We used a machine-learned model to estimate what the named method would give for every value below; these are not calculations or measurements. Some random noise has been added.

Note that the ML-predicted r²SCAN+rVV10 film-substrate work of separation (including relaxation, with the impurity remaining on the surface where it is more stable) for the Pd (111)/ZrO₂ (101) (tetragonal zirconia structure) interface with fluorine at a coverage of 0.71 ML (remark: this method failed a lab check: a work of adhesion's change between two substrates) is 1.7 J/m².
For the work of adhesion (energy per area to part the interface into relaxed surfaces, leaving the impurity where the energy is lower) for an overlayer of Au (001) on GeO₂ (100) (rutile structure) with chlorine at 0.67 monolayer coverage at the buried interface (remark: this method failed a lab check: a work of adhesion's change between two substrates), the ML-predicted r²SCAN+rVV10 value is 0.4 J/m².
In ML-predicted r²SCAN+rVV10, the separation energy per unit area (after relaxation, impurity kept on the side that minimizes the energy) associated with the Au (001)-on-In₂O₃ (110) (bixbyite structure) interface carrying a sheet density of 2.8e14 boron atoms per cm² (remark: this method failed a lab check: a work of adhesion's change between two substrates) is 0.98 J/m².
Question: For Sn (100) on SiO₂ (111) (α-cristobalite structure) with oxygen at an areal density of 11.4 nm^-2 where the two meet (remark: this method failed a lab check: a work of adhesion's change between two substrates), what is the relaxed work of adhesion in ML-predicted r²SCAN+rVV10? Answer: 0.4 J/m².
In the case of TiB (101) (FeB structure) covered first with oxygen at 4.3 atoms per nm² and then with Cr (110) (remark: not checked against measurements), the work of separation (relaxed, with the impurity staying on whichever surface gives the lower energy) from ML-predicted r²SCAN is about 2.9 J/m².
For a film of Au (111) on Mo-terminated Mo₂B (001) (CuAl2 structure) with an amount of nitrogen equivalent to 0.71 ML at the interface (remark: this method has passed no lab check, and failed one on pairs that react), we find the ML-predicted r²SCAN+rVV10 work of separation (relaxed, with the impurity staying on whichever surface gives the lower energy) to be 1.2 J/m².
In ML-predicted r²SCAN+rVV10, the interfacial work of separation (both surfaces relaxed, impurity retained by the one that binds it more strongly) associated with B-terminated TiB₂ (0001) (aluminium diboride structure) covered first with fluorine at 12.6 atoms per nm² and then with Ir (111) (remark: this method has passed no lab check, and failed one on pairs that react) is about 0.90 J/m².
Modelling WC-terminated W₂C (110) (ζ-Fe2N structure) coated with W (110), with 2.5 atoms/nm² of oxygen at the boundary (remark: not checked against measurements) with ML-predicted r²SCAN, one finds that the relaxed interfacial work of separation is 3.63 J/m².
In ML-predicted r²SCAN, the relaxed work of adhesion associated with the Ti (0001)/Ga-terminated Ti₂GaC (0001) (211 MAX structure) interface after the addition of 12.3 sulfur atoms per square nanometre (remark: not checked against measurements) is 1.1 J/m².
ML-predicted r²SCAN | the Au (111)/TiO2-terminated SrTiO₃ (001) (cubic perovskite structure) stack with 9.9e14 fluorine atoms per square centimetre between the layers (remark: not checked against measurements) | separation energy per unit area (after relaxation, impurity kept on the side that minimizes the energy) | 1.2 J/m²
According to ML-predicted r²SCAN+rVV10, the work of adhesion (energy per area to part the interface into relaxed surfaces, leaving the impurity where the energy is lower) for Au (111) deposited over a sheet density of 1.2e15 aluminum atoms per cm² on TiO2-terminated SrTiO₃ (001) (cubic perovskite structure) (remark: this method failed a lab check: a work of adhesion's change between two substrates) equals 1.3 J/m².
The table lists the ML-predicted r²SCAN relaxed work of separation (impurity left on the energetically preferred surface) for a film of CuPd (110) on Mo₂N (001) (anti-anatase structure) with fluorine at a dose of 8.3e14 cm^-2 at the interface (remark: not checked against measurements) as about 0.8 J/m².
The relaxed work of separation obtained with ML-predicted r²SCAN for the Ag (001)/Ta₂B (101) (CuAl2 structure) junction incorporating chlorine at an areal density of 13.8 nm^-2 (remark: not checked against measurements) is 0.84 J/m².
At the ML-predicted r²SCAN+rVV10 level, the relaxed work of separation for a layer of Tl (0001) on a substrate of W₂C (101) (ζ-Fe2N structure) with 11.8 atoms of titanium per square nanometre sandwiched between them (remark: this method has passed no lab check, and failed one on pairs that react) is about 2.30 J/m².
In the case of Cu₂O (111) (cuprite structure) coated with CuAu (101), with 6.5 oxygen atoms per square nanometre at the boundary (remark: this method failed a lab check: a work of adhesion's change between two substrates), the relaxed separation work from ML-predicted r²SCAN+rVV10 is 1.31 J/m².
What does ML-predicted r²SCAN+rVV10 give for the work of adhesion (energy per area to part the interface into relaxed surfaces, leaving the impurity where the energy is lower) of Sb (0001)/Si-terminated CoSi (111) (FeSi structure) with sulfur at 6.8 atoms per nm² between film and substrate (remark: this method has passed no lab check, and failed one on pairs that react)? 0.37 J/m².
Our ML-predicted r²SCAN+rVV10 estimate of the relaxed adhesion energy (work per area to split the interface, minimized over which surface keeps the impurity) for the Tl (0001)/Li₂SiO₃ (100) (lithium metasilicate structure) stack with nitrogen at 4.0 atoms per nm² between the layers (remark: this method failed a lab check: a work of adhesion's change between two substrates) is 0.65 J/m².
Property: relaxed film-substrate work of separation; system: a layer of Cu (111) on a substrate of Al₂O₃ (0001) (corundum structure) with chlorine impurities at 1.2e15 cm⁻² sandwiched between them (remark: not checked against measurements); ML-predicted r²SCAN value: 0.3 J/m².
